Surrogate-model predictions

ML-r2SCAN+rVV10 run on cubic YbHg(111)/cubic LaRh2(111) finished: work of separation = 2.5 J/m²
ML-r2SCAN+rVV10 run on rhombohedral SrCN2(01-12)/orthorhombic PdSe2(001) finished: work of separation = 0.4 J/m²
ML-r2SCAN+rVV10 run on tetragonal Ba2Nb5O9(001)/AuCu3-type TmIn3(100) finished: work of separation = 1.3 J/m²
ML-r2SCAN+rVV10 run on P6/mmm CoSn(10-10) on Pm-3m CoAl(110) finished: work of separation = 3.1 J/m²
ML-r2SCAN+rVV10 run on cubic HfO2(110)/wurtzite-derived Zn2PN3(100) finished: work of separation = 1.7 J/m²
ML-r2SCAN+rVV10 run on tetragonal KAgO(101)/α-SnWO4(010) finished: work of separation = 0.8 J/m²
ML-r2SCAN+rVV10 run on cubic NbN(100)/cubic KBr(100) (remark: this method failed a lab check: work of separation) finished: work of separation = 0.4 J/m²
ML-r2SCAN+rVV10 run on monoclinic MoO2(010)/AlB2-type YSi2(10-11) finished: work of separation = 1.6 J/m²